Predictions of a model fitted to DFT for possibly hypothetical materials (not first-principles results)

With ML-r²SCAN+rVV10, we obtain for Sr6Ti3O10(O2)2 [I-43m] a bulk modulus of 84 GPa.
Calculations on LaAs3O9 [C2221] with ML-r²SCAN+D4 yield a predicted band gap of 4.05 eV.
Calculations on a (2 0 -1)-oriented surface of NpAcK2O6 [P21/c] (from the bulk band edges) with ML-DFT-r2SCAN yield an ionization energy of 4.63 eV.
Calculations on TaAg3F8 [C222] with ML-r²SCAN+rVV10 yield a predicted band gap of 2.11 eV.